# ML estimates for known or invented materials (not calculations)

We ran ML-PBEsol on Mn3Bi (space group P63/mmc) and found that its bulk modulus is 120 GPa.